Estimates, from a fitted model

For each compound: ML-estimated work function [eV]; ML-estimated formation enthalpy [eV/atom]; ML-estimated linear coefficient of thermal expansion [ppm/K]; ML-estimated thermal conductivity [W/(m K)]; ML-estimated characteristic Debye temperature [kelvin]
La0.58Sr0.42B6 is 2.60 -0.47 5.4 46 830
Au0.8Zn0.2 is 4.86 -0.11 17.5 73 160
La0.64Sr0.36B6 is 2.56 -0.48 5.6 50 810
GdAl4.8B1.2 is 3.66 -0.33 12.5 24 440
ZrCa is 2.93 0.04 13.5 24 240
chromium diselenide is 5.17 -0.63 11.1 7.7 250
Au2Ge is 4.80 0.00 18.0 19 160
HfNi2Se2 [I4/mmm, no. 139] is 4.72 -0.8 13.3 5.9 240
CH5N2SnCl3 is 5.00 -0.49 28.0 1.1 200
NbRu3 is 4.80 -0.18 8.6 50 430
PbVSeF is 4.10 -1.4 16.2 2.1 190
CaRu2As2 is 3.72 -0.67 15.5 21 310
ZnBi2O3.8S0.2 is 4.98 -1.4 11.5 1.2 230
ErAgS2 [Pnma, no. 62] is 5.10 -1.5 11.0 1.1 220
YbGa3 is 3.82 -0.47 18.6 30 260
K6Na2Yb2S7 is 3.13 -1.7 22.3 1.7 240
BSbS4 is 5.14 -0.35 16.0 2.7 220
Ag1.96S0.25Se0.75 is 5.00 -0.12 20.7 0.26 150
La0.16Sr0.84B6 is 2.79 -0.45 5.5 17 810
K3Sc4IO11 is 4.00 -2.7 13.8 2.4 470
Cs2SeI6 is 5.05 -0.77 45.2 0.42 100
K2Ge2P2Se6 is 4.53 -0.60 26.2 0.9 170
Ne0.97S0.03 is 4.91 -1.5 43.0 3.5 110
CsAs2Pt2 is 1.82 -0.52 19.9 9 160
YCo4P12 is 4.99 -0.57 8.3 9 630